Estimates, from a fitted model

Columns: ML-estimated band gap [electronvolts]; ML-estimated polycrystalline bulk modulus [GPa]; ML-estimated formation energy [eV/at.]
BaAl3GaSe7, 3.2 37 -1.29
Ba2Zn3As2S0.01O1.99, 1.3 63 -1.47
PbSbO2, 1.7 53 -1.24
LuPSe4, 1.9 34 -0.93
K0.5Rb0.5SmGeSe4, 2.2 24 -1.30
Ag2In2TeS3, 1.6 47 -0.47
Ru0.95Cr0.05P2, 0.8 190 -0.58
BaAuSF, 2.6 48 -2.17
TiCd0.85Fe0.15O3, 2.7 190 -2.55
Na4Si2Ce0.5Te4.5, 1.5 24 -0.80
Ba3Zn6CrSb2P6, 0.41 60 -0.67
KTb0.98Tm0.02Se4, 1.7 36 -1.33
Rb2SiB4O9, 6.9 52 -2.75
P1.25GeS0.75, 1.8 24 -0.25
Ba2HgS3, 2.4 44 -1.71
Cu2MnGeS2.71Se1.29, 2.0 74 -0.53
SmCrSeBr4, 1.6 28 -1.55
AsPAg, 1.0 60 -0.02
EuTiAg2Se4, 1.3 42 -1.06
As0.25Si0.75, 0.9 66 -0.08
CdTeBr, 2.2 24 -0.62
Na3Sb0.97As0.03 (No. 194), 1.1 21 -0.52
ErRhO3, 1.8 200 -2.52
Be0.95Mg0.05O, 9.7 200 -3.11
Cu2GePbSe4, 1.3 45 -0.35
Zr0.97Ti0.03F4, 7.5 71 -3.97
CsPb2Cl1.1Br3.9, 3.8 14 -1.32
Co20Ru12Cl4O63, 1.2 110 -1.16
Tl1.73Cd0.27Mn2O7, 1.7 200 -1.49
Rb2Zn3Te4 (No. 72), 2.6 23 -0.83
O6Pb2TaV (No. 7), 2.1 110 -2.26
EuCsAs4O12 (P21/c), 3.2 51 -1.91